1. RbAcSiSe₄ (P2₁/m, No. 11), at 300 K: ML-r2SCAN+rVV10 isotope-pure lattice thermal conductivity (LTC) 0.56 W/m·K